Estimates, from a fitted model

ML-estimated characteristic Debye temperature [K]:
Mo6Co6B: 483
CuFeC2: 464
PdPrSi3: 382
Ta1.5V0.5NiSe5: 210
BiLaTeSeO: 187
Nb0.291Re0.679Sb2: 298
Nb0.15InSb0.85Se4: 170
Ir0.5Ge0.5O2: 504